Machine-learning estimates, not calculations

Task: estimate the surrogate r2SCAN+rVV10 result for Mo$_{2}$N(001)/HgIn(01$\bar{1}$2).
Answer: interface separation energy 1.95 J/m2

Task: estimate the surrogate r2SCAN+rVV10 result for Rh(110)/AuZn(100).
Answer: interface separation energy 4.34 J/m2

Task: estimate the surrogate r2SCAN+rVV10 result for Ti$_{5}$Te$_{4}$(110)/Hf$_{3}$Te$_{2}$(001).
Answer: interface separation energy 0.36 J/m2

Q: What does surrogate r2SCAN+rVV10 give for MnGa(001)/CuAlTe$_{2}$(001) (remark: this method failed a lab check: work of separation)?
A: The interface separation energy is 1.88 J/m2.